Estimates, from a fitted model

# ML-estimated band gap E_g [eV]; ML-estimated volume per atom [Å³ per atom]; ML-estimated compression modulus [GPa]; ML-estimated Debye temperature θ_D [K]; ML-estimated formation enthalpy [eV atom⁻¹]
Rb₀.₁₆Ag₃.₈₄TeSO₄: 1.83 17.0 41.7 181 -0.75
AlS₇VY₃: 1.60 20 69 339 -2.0
Cd₀.₂₅Hg₀.₇₅I: 2.39 35 16.7 97.5 -0.40
Cs₂PtF₁.₈Cl₄.₂: 2.22 27 12.4 131 -1.7
Al₃Ba₅FO₉: 5.48 16.6 89 348 -3.4
FeIrLa₃S₇: 0.91 22 72 266 -1.7
S₂Y: 2.16 20 84 349 -2.0
Nb2NiS5 (Cmcm): 0.25 18.5 65 304 -1.0